# A fitted model's guesses for real and hypothetical materials (not calculations)

Ni3Si deposited on CdZnTe2(001) by ML-r2SCAN → interface energy 1.36 J/m²
ZrBi deposited on InAlAs2(001) by ML-r2SCAN → interface energy 0.12 J/m²